Rough figures, taken from calculations and perturbed at random.

For the molybdenum–vacancy pair moving on the gold sublattice in fcc gold (Fm-3m), the approximate r2SCAN peak energy of the highest guest-atom jump is 0.71 eV.
The table lists the approximate r²SCAN+rVV10 with HSE06 band edges Ev(MoS2) - Ev(Bi2Te3) for a vertical Bi2Te3/MoS2 heterostructure of monolayers (remark: this method failed a lab check: barrier for holes) as -0.86 eV.
As for the (Mg_B–H_i) defect complex in h-boron nitride, the E_bind (> 0 is attractive) for Mg_B¹⁻ + H_i¹⁻ -> (Mg_B–H_i)²⁻ with approximate r2SCAN comes out at -0.37 eV.
In this work, the E_bind (> 0 is attractive) for La_Hf⁰ + Ta_Hf¹⁺ -> (La_Hf–Ta_Hf)¹⁺ for the (La_Hf–Ta_Hf) defect complex in ferroelectric orthorhombic hafnium dioxide at the approximate PBE0 level is about -0.01 eV.
Approximate r2SCAN | the aluminum–vacancy pair moving on the niobium sublattice in bcc niobium metal (Im-3m) | diffusivity activation energy EA | 3.33 eV
In the approximate r2SCAN description of C_i migration in monoclinic zirconium oxide (P2_1/c, q=+4), the migration energy along [0 0 1] is 0.21 eV.
The approximate r2SCAN result for the three-dimensional migration energy of the tin–vacancy pair moving on the zinc sublattice in zincblende zinc(II) sulfide (F-43m, q=0) is 1.30 eV.
The approximate r2SCAN value of the peak energy of the highest guest-atom jump for the arsenic–vacancy pair moving on the phosphorus sublattice in zincblende indium(III) phosphide (F-43m, q=-1) is about 2.2 eV.
Result for Ga substituting for Ge or Si at the Si0.5Ge0.5/Si(001) heterointerface (1.69×10¹⁴ per cm²) (remark: the alloy is an ordered stand-in), approximate HSE06 level, interface segregation energy with respect to a bulk-like site in Si0.5Ge0.5: about 0.04 eV.
